Estimated by a model fitted to DFT

ML-estimated r²SCAN+rVV10 predicts that the Zr(0001)/β-NaFeO2-structured MgSiN₂(100) interface (remark: this method failed its lab check) has an interfacial cleavage energy of 2.75 J/m2.